Surrogate-model predictions

We ran surrogate r2SCAN+rVV10 on tetragonal MoO2(100) on top of hexagonal Sr(10-10) and found that its work of separation is 2.6 J m-2.
When orthorhombic Pb3O4(110) on top of monoclinic NdPO4(010) is calculated with surrogate r2SCAN+rVV10, the work of separation is 0.5 J m-2.
We ran surrogate r2SCAN+rVV10 on antifluorite Rh2P(100) on top of cubic ScSe(100) and found that its work of separation is 3.1 J m-2.
When Imm2 Cu2SnTe3(010) on Pm-3n Nb3Pt(110) is calculated with surrogate r2SCAN+rVV10, the work of separation is 2.9 J m-2.
When F-43m GaAs(100) on Fdd2 Au2O3(110) is calculated with surrogate r2SCAN+rVV10, the work of separation is 3.9 J m-2.
We ran surrogate r2SCAN+rVV10 on tetragonal Bi2O2Te(101) on top of cubic ZnSe(111)A and found that its work of separation is 0.6 J m-2.
When hexagonal YGa2(10-11) on top of orthorhombic InS(010) is calculated with surrogate r2SCAN+rVV10 (remark: this method failed a lab check: work of separation), the work of separation is 1.6 J m-2.
When cubic SrMg(111) on top of ζ-Fe2N-type W2C(101) is calculated with surrogate r2SCAN+rVV10, the work of separation is 2.9 J m-2.
We ran surrogate r2SCAN+rVV10 on rhombohedral CaCN2(01-12) on top of cubic Li2AgSb(110) and found that its work of separation is 0.7 J m-2.
When L12 VRh3(110) on top of cubic Y2O3(110) is calculated with surrogate r2SCAN+rVV10 (remark: this method failed a lab check: work of separation), the work of separation is 2.6 J m-2.
When tetragonal BaSe3(001) on top of cubic ScN(100) is calculated with surrogate r2SCAN+rVV10, the work of separation is 0.5 J m-2.
When tetragonal SrGa4(101) on top of cubic perovskite KTaO3(100) is calculated with surrogate r2SCAN+rVV10 (remark: this method failed a lab check: work of separation), the work of separation is 0.6 J m-2.
When orthorhombic Pd7Se4(010) on top of cubic TiPtGe(110) is calculated with surrogate r2SCAN+rVV10 (remark: this method failed a lab check: work of separation), the work of separation is 2.8 J m-2.
When Fm-3m Pd(110) on Pmc21 ScAlN2(110) [wurtzite (10-10)] is calculated with surrogate r2SCAN+rVV10 (remark: this method failed a lab check: work of separation), the work of separation is 2.7 J m-2.
We ran surrogate r2SCAN+rVV10 on tetragonal FePt(001) on top of monoclinic YTaO4(001) (remark: this method failed a lab check: work of separation) and found that its work of separation is 1.8 J m-2.
We ran surrogate r2SCAN+rVV10 on Fm-3m Co(100) on I41/amd YSi2(001) and found that its work of separation is 3.8 J m-2.
When hexagonal Co(0001) on top of tetragonal Ba2CaWO6(110) is calculated with surrogate r2SCAN+rVV10 (remark: this method failed a lab check: work of separation), the work of separation is 1.1 J m-2.
When pyrite CuS2(100) on top of hexagonal NbN(10-10) is calculated with surrogate r2SCAN+rVV10, the work of separation is 0.6 J m-2.
When cubic CoAl(111) on top of cubic RbF(100) is calculated with surrogate r2SCAN+rVV10 (remark: this method failed a lab check: work of separation), the work of separation is 0.5 J m-2.
When monoclinic Ga2Se3(010) on top of rhombohedral RbPrSe2(10-14) is calculated with surrogate r2SCAN+rVV10, the work of separation is 0.6 J m-2.
We ran surrogate r2SCAN+rVV10 on cubic TlBr(110) on top of spinel ZnCr2O4(100) and found that its work of separation is 1 J m-2.
When orthorhombic Ta3S2(010) on top of hexagonal AuSn(10-10) is calculated with surrogate r2SCAN+rVV10, the work of separation is 0.5 J m-2.
When P6/mmm NbB2(11-20) on Fm-3m Ag(100) is calculated with surrogate r2SCAN+rVV10, the work of separation is 2.5 J m-2.
When Pm-3m HfRu(100) on P42/mnm ZnF2(100) is calculated with surrogate r2SCAN+rVV10 (remark: this method failed a lab check: work of separation), the work of separation is 3.1 J m-2.